Crystal, Functional, Remark, Material density [g/cm3]
non-crystalline 87HfO2·13ZrO2, ML-r2SCAN+rVV10, a learned potential made the glass, 9.0
amorphous Co65B20Zr15, ML-r2SCAN, a learned potential made the glass, 7.9
amorphous N69Si31 oxide, ML-r2SCAN+rVV10, a learned potential made the glass, 3.0
non-crystalline Si0.8Mg0.2O0.313N0.991, ML-r2SCAN+rVV10, a learned potential made the glass, 2.9
amorphous Sb35Hf39Se26, ML-r2SCAN+rVV10, a learned potential made the glass, 9.0
amorphous In55Ga27Ca18 oxide, ML-r2SCAN+rVV10, a learned potential made the glass, 5.8
non-crystalline 49.3Ta2O5-40.3PbO-10.4TiO2 (mol%), ML-r2SCAN+rVV10, a learned potential made the glass, 7.7
non-crystalline 66.2TiO2-24.8Nb2O5-6.4ZrO2-2.5Sc2O3 (mol%), ML-r2SCAN+rVV10, a learned potential made the glass, 4.3
amorphous As48Al33Ca19 oxynitride with 34% N, ML-r2SCAN+rVV10, a learned potential made the glass, 3.9
non-crystalline 64.6HfO2-22Al2O3-13.4SiO2 (mol%), ML-r2SCAN+rVV10, a learned potential made the glass, 6.8
amorphous Fe58Al29Y13 oxynitride with 11% N, ML-r2SCAN+rVV10, a learned potential made the glass, 4.6
amorphous Sc46Zr30La24 oxide, ML-r2SCAN+rVV10, a learned potential made the glass, 5.1
amorphous Al52La39Si9 oxide, ML-r2SCAN+rVV10, a learned potential made the glass, 4.5
non-crystalline 38.3ZrO2-28.7TiO2-26.6HfO2-6.4Ta2O5 (mol%), ML-r2SCAN+rVV10, a learned potential made the glass, 6.5
amorphous Sb82Sr18 oxynitride with 74% N, ML-r2SCAN+rVV10, a learned potential made the glass, 5.4
non-crystalline 69.5La2O3-30.5SiO2 (mol%), ML-r2SCAN+rVV10, a learned potential made the glass, 5.8